- Ni3ZnO4 (P4/mmm): ML-r²SCAN vibrational part of the static dielectric constant 8.6
- Li20Ga3Bi2Rh15O40 (P-1): ML-r²SCAN ΔE to next CB 0.08 eV
- CaNaAlF6 (P-31c): ML-r2SCAN shifted to the HSE06 gap index of refraction at 589 nm for light polarized perpendicular to the c-axis 1.37
- Ba2GaMoO6 (I4/m): ML-r²SCAN atomization energy per atom 5.60 eV/atom
- Y2ScWO (R3m): ML-r²SCAN compressional wave velocity 4.97 km/s
- ZnIn4Sb4S (R3m), manganese substitutional on indium: ML-DD-RSH-CAM (remark: further charges may be stable) transition level ε(+1/0) measured down from the CBM 0.61 eV
- Mn44CoSi90 (C2/m): ML-r²SCAN D_calc 4.81 g/cm3
- Sc12FeIr10Pd4 (Pm): ML-r²SCAN stiffness coefficient c12 122 GPa
- GdInO3 (Pnma): ML-r²SCAN F_vib(50 K) 54.7 meV per atom
- Ni3Rh4Si (I4/mmm): ML-r²SCAN stiffness coefficient c33 306 GPa
- CaSi7N10 (Pc), native silicon interstitial: ML-r2SCAN with HSE06 band edges (remark: further charges may be stable) transition level ε(+1/0) measured down from the CBM 1.94 eV
- Ca3Ni4Zn2 (C2/m): ML-r²SCAN lowest of the three principal unscreened plasma energies 2.90 eV
- tetragonal SnF4(001)/zircon-type HfSiO4(100) heterointerface: ML-r2SCAN+rVV10 with HSE06 band edges CBO (film relative to the substrate) -4.49 eV
- Mo12NiAu3 (Pmmm): ML-r²SCAN ωp,min 2.98 eV
- ordered ReGe0.5Si0.5 (P-6m2): ML-r²SCAN plasma frequency along the direction where it is highest 5.47 eV
- LiPt2Ga2 (C2/m): ML-r²SCAN D_calc 11.9 g/cm3